tetragonal Al5Si3 (No. 140)'s ML-estimated second-order elastic constant C11 is 102 GPa.

Sr0.2Ca0.8's ML-estimated second-order elastic constant C11 is 19.9 GPa.

K0.04Li0.96F's ML-estimated second-order elastic constant C11 is 115 GPa.

Cl3KZn's ML-estimated second-order elastic constant C11 is 27.0 GPa.

Al0.8Co6.32W0.22Ta0.66's ML-estimated second-order elastic constant C11 is 213 GPa.

KGaAu's ML-estimated second-order elastic constant C11 is 59 GPa.